* Pm-3m NiAl(110) on Pm-3m RbGeI3(110): ML-r2SCAN+rVV10 with HSE06 band edges (remark: this method failed a lab check) n-type barrier height 0.62 eV
* CrFP2 in Cmcm: ML-r²SCAN plasma energy ħω_p 4.15 eV
* film of crystalline Ta3NbC4 on amorphous HfO2, interfacial oxygen 2 nm⁻²: ML-r²SCAN (remark: a learned potential made the glass) unrelaxed W_sep 3.71 J m⁻²
* β-(In0.125Ga0.875)2O3/β-(Al0.375Ga0.625)2O3, (010) orientation, at the in-plane lattice constant of β-In0.25Ga1.75O3: an ML model of a dielectric-dependent hybrid+SOC (remark: this method failed a lab check) conduction band offset of β-Al0.75Ga1.25O3 with respect to β-In0.25Ga1.75O3 0.91 eV
* non-crystalline Ge56Sb10Se15Te19: ML-r2SCAN with HSE06's shift (remark: a learned potential made the glass; this method failed a lab check) estimated E_Tauc 0.39 eV
* InGaSb (18.75% In)/MgSe, (001) orientation, at the in-plane lattice constant of Zn0.125Cd0.875Se: ML-HSE06+SOC (remark: this method failed a lab check) valence band offset of In0.1875Ga0.8125Sb with respect to MgSe 2.44 eV
* amorphous Si62Zr35Cu3 oxynitride with 28% N: ML-r2SCAN+rVV10 (remark: a learned potential made the glass) gravimetric density 3.69 g cm⁻³
* Th2CrGaO7 in P31m, O migration by the vacancy mechanism, charge: -2, path: the easiest: ML-r2SCAN on a learned potential's paths migration barrier 0.60 eV